Property summary for BaSr2TiS5: ML-estimated energy gap, 1.8 eV.
IRe3Se4 | ML-estimated band gap | 1.3 eV
The ML-estimated heat of formation of K2CaO2 has a value of -2.14 eV per atom.
The ML-estimated bandgap of Ba4InRbO6 is 3.6 electronvolts (room temperature).